A fitted model's guesses for known or invented materials (not first-principles results)

We ran ML-hybrid DFT (HSE06) on Ta2V6TeS3 (space group P4/nmm) and found that its predicted bandgap is 0.00 eV.

When PbRhTe (space group P21/c) is calculated with ML-hybrid DFT (HSE06), the predicted bandgap is 0.07 eV.